GaSb₀.₄₃₇₅P₀.₅₆₂₅/Ga₀.₈₁₂₅In₀.₁₈₇₅Sb on GaAs(110)
functional: ML-HSE06 with spin–orbit coupling
remark: this method failed a lab check
electron barrier from the first layer into the second: -0.31 eV

Al0.625Ga0.375As0.8125Sb0.1875/CdS0.5625Se0.4375 on Ge(110)
functional: ML-HSE06 with spin–orbit coupling
remark: this method failed a lab check
electron barrier from the first layer into the second: -0.87 eV